Predictions of a model fitted to DFT for real and hypothetical materials

We ran ML-r2SCAN0 on Sr14Ca2Ge7PbO24 (No. 2) and found that its εs is 14.5.
We ran ML-hybrid DFT (HSE06) on Ca2BiI (P63/mmc) and found that its predicted band gap is 1.48 eV.
We ran ML-DFT (r2SCAN) on Ba6Zn7Cu21Pd2 (No. 47) and found that its G is 24.5 GPa.
When TmMnSbO (P4/nmm) is calculated with ML-DFT (r2SCAN) (remark: without LO-TO splitting), the maximum zone-center phonon frequency (no LO-TO splitting) is 469 cm⁻¹.
When a BaCa2BiAs(101) slab (No. 99) (from the bulk band edges) is calculated with ML-hybrid DFT (HSE06), the ionization potential (IP) is 3.52 eV.
When the (211) surface of MgCdSn2As4 (I-4) is calculated with an ML model of the study of adsorption in HSE06 (starting from r2SCAN+rVV10's structures), the CO adsorption energy (HSE06) is -0.39 eV.
When a stack of two ReO3F monolayers is calculated with ML-r2SCAN+rVV10 (remark: this method failed a lab check), the work of separation W_sep is 0.289 J/m2.
We ran ML-r2SCAN+rVV10 with HSE06 band edges on the cubic ScPdSb(100)/cubic MgAl2O4(110) interface and found that its valence band offset of ScPdSb with respect to MgAl2O4 is 4.54 eV.
When Hf3O4F4 (C2/c) is calculated with ML-DD-RSH-CAM with spin-orbit coupling, the predicted band gap is 8.34 eV.
We ran ML-DFT (r2SCAN) on Hf6Al9Si8Ni12B4 (C2/m) and found that its predicted band gap is 0.00 eV.
When ordered Hg0.5Zn0.5Te (No. 160) is calculated with ML-r2SCAN+rVV10, the effective mass (holes) is 0.44 m_e.
When Zr on La's site in KNaLaNbO5 (P4/nmm) is calculated with ML-r2SCAN with HSE06 band edges (remark: further charges may be stable), the charge-state transition level (+/0) referenced to the VBM is 4.40 eV.
When PaLa2Zn2 (P4/nmm) is calculated with ML-DFT (r2SCAN), the compression modulus is 53 GPa.
We ran ML-DFT (r2SCAN) on a ScPd2Ag(103) slab (No. 123) and found that its specific surface energy is 1.51 J/m2.
When a Sc3TeS(10-2) slab (No. 11) is calculated with ML-DFT (r2SCAN), the specific surface energy is 0.84 J/m2.
When an orthorhombic NiSi(111)/cubic BaSnO3(110) stack is calculated with ML-r2SCAN+rVV10 with HSE06 band edges (remark: this method failed a lab check), the Schottky barrier height for electrons is -0.43 eV.
We ran an ML model of a learned potential on amorphous Ge44As28S28 (at.%) and found that its ρ is 4.18 g/cm^3.
When Cu11PdSe2S10 (No. 12) is calculated with ML-r2SCAN+rVV10, the compression modulus is 82 GPa.
When a cubic LaMg2(110)/orthorhombic CaCl2(010) stack is calculated with ML-r2SCAN+rVV10 with HSE06 band edges (remark: this method failed a lab check), the Schottky barrier height for electrons is 1.93 eV.
When a Ba3RaMn2O9(010) slab (No. 15) (from the bulk band edges) is calculated with ML-DFT (r2SCAN), the ionization potential (IP) is 3.63 eV.
When amorphous Si0.64Mg0.36O1.055N0.39 is calculated with ML-r2SCAN+rVV10 (remark: a learned potential made the glass), the Young modulus is 124 GPa.
When a stack of two PbSe2 monolayers is calculated with ML-r2SCAN+rVV10 (remark: this method failed a lab check), the work of separation W_sep is 0.336 J/m2.
When YCd3 (No. 63) is calculated with ML-DFT (r2SCAN), the resistivity ρ at 300 K is 19.1 μΩ·cm.
When EuSnGe (No. 70) is calculated with ML-DFT (r2SCAN), the bare plasma frequency ωpl is 2.21 eV.